compound & symmetry & system & method & remark & result \\
\hline
amorphous In26.4Al5.1Ga4.7Hf3.1O60.6 & - & - & ML-r²SCAN+rVV10 & a learned potential made the glass & mass density 6.56 g cm⁻³ \\
V4In23 (10-10) surface & No. 194 & - & ML-r2SCAN & - & E_surf 0.64 J/m² \\
LuTi4Al8 & C2/c & - & ML-r2SCAN & - & intraband plasma frequency 2.50 eV \\
NiMg4O5 & No. 119 & Ni antisite on the Mg site, at the chemical potential limit most favorable to the defect & ML-r²SCAN with HSE06 band edges & further charges may be stable & ΔHf (EF = E_VBM + Eg/2) 0.16 eV \\
HfGa3/CdS(000-1) & - & - & ML-r2SCAN & - & interfacial energy γ 0.21 J/m² \\
tetragonal AgGaS2(101) deposited on orthorhombic InGaN2(100) [wurtzite (11-20)] & - & - & ML-r²SCAN+rVV10 with HSE06 band edges & - & VBM of AgGaS2 relative to InGaN2 0.10 eV \\
FrGeAt3 & No. 160 & - & ML-r²SCAN+rVV10 & - & average electron effective mass 0.202 m_0 \\
Tm2Pt12P7 & No. 174 & - & ML-r2SCAN & - & intraband plasma frequency 2.23 eV \\